1. Ca24Sb3As10P5 in P6/mmm: ML-HSE06 estimated band gap 0.84 eV
2. monolayer PbI2 on Y(0001): ML-r2SCAN+rVV10 with HSE06 band edges (remark: this method failed a lab check) electron barrier 1.20 eV
3. amorphous Fe0.52W0.18Si0.17B0.13: ML-r2SCAN (remark: a learned potential made the glass; the modulus is about 15% above a fully relaxed glass's) Young's modulus 181 GPa
4. crystalline Nb3ZrN4/a-ZrO2 interface: ML-r2SCAN (remark: a learned potential made the glass) unrelaxed work of separation 2.32 J/m²
5. TaN-terminated Ta2N(−12−11) (ε-Fe2N structure)/Sn(100) interface: ML-r2SCAN+rVV10 (remark: this method failed a lab check) work of separation 2.40 J/m²
6. As3TaO22S4 in P1: ML-HSE06 estimated band gap 4.31 eV
7. amorphous Al0.57Ti0.33Hf0.1O1.72: ML-r2SCAN with HSE06's shift (remark: a learned potential made the glass; this method failed a lab check) estimated Tauc gap 4.31 eV
8. orthorhombic ZrPtGe(001)/orthorhombic K2Se3(010): ML-r2SCAN+rVV10 with HSE06 band edges (remark: this method failed a lab check) electron barrier 0.12 eV